ML-r2SCAN+rVV10 predicts that the UNiBa2O6(100) surface [Fm-3m] has a VBM depth below vacuum of 3.74 eV.